compound	space group	case	functional	remark	trap level E_t − E_v (0/+1) [eV]
SrCuScSe3	P2_1/m	Sr-site La (La_Sr)	ML-r2SCAN with HSE06 band edges	further charges may be stable	1.27
orthorhombic scandium(III) molybdate	-	O-site Br (Br_O)	ML-r2SCAN with HSE06 band edges	further charges may be stable	3.90
Mg2Ge2AsP3	C2	As vacancy defect (v_As)	ML-HSE06	further charges may be stable	0.54
InGaN2	I-42d	Si on Ga's site	ML-HSE06	further charges may be stable	1.50
palmierite (lead potassium sulfate)	-	K-site Ba (Ba_K)	ML-r2SCAN with HSE06 band edges	further charges may be stable	5.05
BaZn(CO3)2	R-3c	Zn-on-Ba antisite defect (Zn_Ba)	ML-r2SCAN with HSE06 band edges	further charges may be stable	1.03
Y3InS6	Cmc2_1	S vacancy defect (v_S)	ML-r2SCAN with HSE06 band edges	further charges may be stable	2.38
K2SnSe3	P-1	Se vacancy	ML-DD-RSH-CAM	further charges may be stable	1.35